Surrogate-model predictions

At the ML-HSE06 level, a single B atom replacing Si immediately neighbouring Fe at an interstitial site in 4H-SiC (P63mc) (remark: shallow levels aren't counted) shows an energy of the +1/0 transition below the conduction band bottom of 1.83 eV.

According to ML-estimated HSE06, F on O's site next to interstitial Cr in wurtzite BeO (remark: shallow levels aren't counted) has a E_C − ε(0/-1) of 2.37 eV.

At the estimated HSE06 level, a complex of a single Ni interstitial and one Mg atom in place of a host Al atom at nearest-neighbour separation in alpha-Al2O3 (remark: shallow levels aren't counted) shows a E_C − ε(+2/+1) of 6.75 eV.

At the estimated HSE06 level, Mo substituting for Ga directly beside substitutional O on the As site in CuAu-I ordered InGaAs2 (P-4m2) (an ordered alloy) (remark: shallow levels aren't counted) shows a transition level below conduction band (+1/0) of 0.17 eV.

According to estimated HSE06, a complex of one C atom in an interstitial position and Sr occupying one Zr site at nearest-neighbour separation in HfZrO4 (Pc) (an ordered alloy) (remark: shallow levels aren't counted) has a -2/-4 level below the conduction band minimum of 1.53 eV.

At the ML-predicted HSE06 level, interstitial Ga next to interstitial Ga in β-Ga2O3 (C2/m) (remark: shallow levels aren't counted) shows a distance of the +4/+2 level below the conduction band of 1.1 eV.

According to ML-HSE06, the Hf_Ga-Hf_Ga pair in alpha-GaN (remark: shallow levels aren't counted) has a transition level below conduction band (+2/+1) of 0.21 eV.

At the ML-HSE06 level, Na on Sn's site next to Si on Sn's site in rutile SnO2 (remark: shallow levels aren't counted) shows a E_C − ε(+2/+1) of 2.66 eV.

According to surrogate HSE06, Hf substituting for Al and Mn on the Al sublattice side by side in wurtzite AlN (remark: shallow levels aren't counted) has a +1/0 level below the conduction band minimum of 3.85 eV.

According to ML-HSE06, substitutional Fe on the Hf sublattice next to Li substituting for Hf in ferroelectric orthorhombic HfO2 (remark: shallow levels aren't counted) has a distance of the -4/-5 level below the conduction band of 2.14 eV.

At the estimated HSE06 level, the Ti_Ga-V_As pair in ZB GaAs (remark: shallow levels aren't counted) shows a depth of the +2/+1 level below the CBM of 1.11 eV.

At the ML-HSE06 level, C at a site normally held by O adjacent to a single S atom replacing O in monoclinic ZrO2 (remark: shallow levels aren't counted) shows a charge transition level (+6/+4) below the conduction band minimum of 2.62 eV.

According to ML-estimated HSE06, the N_i defect as a nearest neighbour of the As_In substitutional defect in zinc-blende InP (remark: shallow levels aren't counted) has a transition level below conduction band (+1/0) of 0.25 eV.

According to ML-estimated HSE06, the Hf_B-S_N complex in h-BN (remark: shallow levels aren't counted) has a +1/0 thermodynamic level below the CBM of 2.59 eV.

At the ML-predicted HSE06 level, Cl on O's site next to interstitial Na in rutile TiO2 (remark: shallow levels aren't counted) shows a transition level below conduction band (+4/+2) of 2.96 eV.

According to estimated HSE06, the nearest-neighbour configuration of an extra Cu atom between lattice sites and Be at an interstitial site in diamond (C) (remark: shallow levels aren't counted) has a distance of the 0/-1 level below the conduction band of 0.4 eV.

According to surrogate HSE06, Nb on the Zn site paired with the O vacancy in wurtzite ZnO (remark: shallow levels aren't counted) has a +3/+2 transition level relative to the CBM (downward) of 1.06 eV.